Y3TaO7 (Cmcm), (010) surface, from the bulk band edges
functional: ML-HSE06
VBM depth below vacuum: 6.62 eV

BaCeCuTe<sub>3</sub> (Cmcm), (100) surface, from the bulk band edges
functional: ML-r²SCAN+rVV10
VBM depth below vacuum: 4.02 eV

Be<sub>3</sub>(BO<sub>3</sub>)<sub>2</sub> (Pnnm), (100) surface, from the bulk band edges
functional: ML-HSE06
VBM depth below vacuum: 8.72 eV

NaBaSr<sub>4</sub>GeSe<sub>5</sub> (P-1), (001) surface, from the bulk band edges
functional: ML-r²SCAN
VBM depth below vacuum: 3.66 eV